Estimates for ideal, clean interfaces

According to surrogate r2SCAN+rVV10, Pm-3m MgPd(100) on P-3m1 PtS2(0001) (remark: this method failed a lab check: work of separation) has an ideal work of separation of 1.53 J m⁻².

According to surrogate r2SCAN+rVV10, Pnma SrSnO3(010) on Fm-3m PbS(100) has an ideal work of separation of 1.8 J m⁻².

At the surrogate r2SCAN+rVV10 level, MnGa(001) deposited on AlInAs₂(001) [zincblende (100)] (remark: this method failed a lab check: work of separation) shows an ideal work of separation of 1.99 J m⁻².

At the surrogate r2SCAN+rVV10 level, the KCl(110)/Rh(001) interface (remark: this method failed a lab check: a work of adhesion's change between two substrates) shows an ideal work of separation of 0.7 J m⁻².

According to surrogate r2SCAN+rVV10, LiPd(0001) deposited on PrCuS₂(001) (remark: this method failed a lab check: work of separation) has an ideal work of separation of 1.49 J m⁻².

At the surrogate r2SCAN+rVV10 level, PdGa(110) deposited on PaAs(100) shows an ideal work of separation of 2.25 J m⁻².

According to surrogate r2SCAN+rVV10, AcH₂(111) deposited on TiGe₂(001) has an ideal work of separation of 1.8 J m⁻².

At the surrogate r2SCAN+rVV10 level, YZn(100) deposited on RbLuS₂(10-14) (remark: this method failed a lab check: work of separation) shows an ideal work of separation of 0.9 J m⁻².

According to surrogate r2SCAN+rVV10, P63/mmc Tc(10-10) on Im-3m Ta(100) has an ideal work of separation of 5.27 J m⁻².

At the surrogate r2SCAN+rVV10 level, PaIr₃(110) deposited on CoGa(110) shows an ideal work of separation of 4.67 J m⁻².

At the surrogate r2SCAN+rVV10 level, ZrMo₂(110) deposited on Zn(0001) shows an ideal work of separation of 3.32 J m⁻².

According to surrogate r2SCAN+rVV10, PrMg(110) deposited on ZrS₂(0001) (remark: this method failed a lab check: work of separation) has an ideal work of separation of 1.74 J m⁻².

At the surrogate r2SCAN+rVV10 level, NaI(110) deposited on CuGaSe₂(110) shows an ideal work of separation of 0.29 J m⁻².

According to surrogate r2SCAN+rVV10, Pm-3m TbHg(100) on Fm-3m HoTe(100) has an ideal work of separation of 1.48 J m⁻².

According to surrogate r2SCAN+rVV10, tetragonal MoO₂(101) deposited on cubic ZnS(110) (remark: this method failed a lab check: work of separation) has an ideal work of separation of 0.73 J m⁻².

At the surrogate r2SCAN+rVV10 level, Re(0001) deposited on GaPO₄(0001) (remark: this method failed a lab check: work of separation) shows an ideal work of separation of 2.38 J m⁻².

According to surrogate r2SCAN+rVV10, the Si-terminated Mo₃Si(110)/Ru(0001) interface (remark: this method has passed no lab check, and failed one on pairs that react) has an ideal work of separation of 4.56 J m⁻².

At the surrogate r2SCAN+rVV10 level, LaTaO₄(001) deposited on ZnSnO₃(11-20) shows an ideal work of separation of 1.77 J m⁻².

At the surrogate r2SCAN+rVV10 level, CoSi₂(110) deposited on Sb₂Te(0001) shows an ideal work of separation of 1.24 J m⁻².

At the surrogate r2SCAN+rVV10 level, R-3m Y2C(0001) on R-3 NaBiO3(0001) (remark: this method failed a lab check: work of separation) shows an ideal work of separation of 6.61 J m⁻².

According to surrogate r2SCAN+rVV10, Li(110) deposited on Ta₂N(11-2-1) has an ideal work of separation of 2.41 J m⁻².

At the surrogate r2SCAN+rVV10 level, Hf₂S(10-12) deposited on NbTe₄(100) shows an ideal work of separation of 2.43 J m⁻².

At the surrogate r2SCAN+rVV10 level, Pnma Ba3GeO(010) on R-3m NaInS2(10-14) shows an ideal work of separation of 0.7 J m⁻².

At the surrogate r2SCAN+rVV10 level, Zr₂Ni(110) deposited on Sm(0001) shows an ideal work of separation of 2.84 J m⁻².

According to surrogate r2SCAN+rVV10, R-3m NaHoS2(10-14) on P-3m1 CaCd2Sb2(0001) has an ideal work of separation of 0.62 J m⁻².

According to surrogate r2SCAN+rVV10, PrCd(100) deposited on SrHfO₃(010) (remark: this method failed a lab check: work of separation) has an ideal work of separation of 1.53 J m⁻².

According to surrogate r2SCAN+rVV10, cubic HfO₂(111) deposited on GaF₃(01-12) has an ideal work of separation of 0.79 J m⁻².

According to surrogate r2SCAN+rVV10, Im-3m V(110) on P4/nmm LaCuOSe(100) (remark: this method failed a lab check: work of separation) has an ideal work of separation of 2.62 J m⁻².

According to surrogate r2SCAN+rVV10, CrB(010) deposited on PtP₂(100) (remark: this method failed a lab check: work of separation) has an ideal work of separation of 3.67 J m⁻².

At the surrogate r2SCAN+rVV10 level, the YAlO₃(100)/Pd(111) interface (remark: this method failed a lab check: a work of adhesion's change between two substrates) shows an ideal work of separation of 1.42 J m⁻².

At the surrogate r2SCAN+rVV10 level, Sc₃InN(111) deposited on NbIr(101) shows an ideal work of separation of 3.63 J m⁻².

According to surrogate r2SCAN+rVV10, Mn₅Ge₃(10-10) deposited on cubic HfO₂(110) (remark: this method failed a lab check: work of separation) has an ideal work of separation of 1.5 J m⁻².